The following values are all machine-learning estimates of the named functional's results, rather than calculations or measurements. Some random noise has been added.

For the Ni(111)/VN(110) (rock salt type) interface after the addition of 8.4e14 N atoms per square centimetre (remark: not checked against measurements), ML-estimated r2SCAN meta-GGA gives the relaxed separation energy per unit area as about 2.5 J/m2.
ML-estimated HSE06 hybrid DFT E$_{b}$ for neutral defects (isolated defects minus complex) for a calcium-for-silicon substitution complexed with a nitrogen-for-oxygen substitution (Ca$_{\mathrm{Si}}$–N$_{\mathrm{O}}$) in alpha-quartz SiO$_{2}$ (P3$_{2}$21): about 0.8 eV.
The segregation energy (best interface site versus semiconductor bulk, negative values favour pile-up) obtained with ML-estimated r2SCAN meta-GGA for the Ca₅Ge₃ (relaxed from COD 1525750)/Ge(100) interface with a substitutional Al atom (remark: an idealized interface) is -0.84 eV.
ML-estimated HSE06 hybrid DFT predicts the complex binding energy (positive means attraction) for neutral defects for the (Zrᵢ–Sᵢ) defect complex in CuAu-type In₀.₅Ga₀.₅As (an ordered alloy) to be about 1.1 eV.
If you need the binding energy (positive if they attract) (between neutral defects) for a complex of vanadium in an interstitial position and chlorine substituting for oxygen in rutile titania, ML-estimated HSE06 hybrid DFT gives -0.55 eV.
Note on the YSb/Si(111) interface with the F_i defect (remark: an idealized interface): segregation energy (best interface site versus semiconductor bulk, negative values favour pile-up) with ML-estimated r2SCAN meta-GGA is -3.05 eV.
Based on ML-estimated HSE06 hybrid DFT, the E_bind (positive if bound) for neutral defects for a vacancy of Zn next to Ca on Zn's site in ZnTe (F-43m) is estimated at 0.24 eV.
According to ML-estimated r2SCAN meta-GGA, the interfacial segregation energy for an interstitial Sc atom at the buried interface of V₃Ge-covered Si(110) (remark: an idealized interface) equals -2.5 eV.
